formula  symmetry  functional  ρ(300 K) [μΩ-cm]
OTa3  Pm-3n  ML-PBEsol with spin–orbit coupling  42
Al3Au3Ge3Mo2U4  P4/nmm  ML-DFT (r2SCAN)  109
Ir2Sn  Pnma  ML-DFT (r2SCAN)  50
TbZr3Os2  Fmm2  ML-DFT (r2SCAN)  86
AgSi3Y2  Fmmm  ML-DFT (r2SCAN)  37
LaO4Sr2Ti  P-42m  ML-DFT-PBEsol  49
PtTlPb  F-43m  ML-DFT (r2SCAN)  17
B2VZr  I41/amd  ML-DFT (r2SCAN)  25
Y2Zn23Ru3  Fm-3m  ML-DFT-PBEsol  54
Ni4Sn2Zn3  P4/mmm  ML-DFT (r2SCAN)  14
CsSbTl  P-1  ML-DFT (r2SCAN)  130
ErMg2Ni  Cmcm  ML-DFT-PBEsol  25